Machine-learning estimates, not calculations

ML-predicted HSE06 predicts that the Br_O-Li_i complex in α-quartz SiO2 (remark: shallow levels aren't counted) has a +2/0 level relative to the VBM of 4.21 eV. ML-predicted HSE06 predicts that a complex of an empty N lattice site and an empty N lattice site at nearest-neighbour separation in wurtzite GaN (space group P63mc) (remark: shallow levels aren't counted) has a thermodynamic charge transition level (+4/+2) from the valence band of 0.1 eV.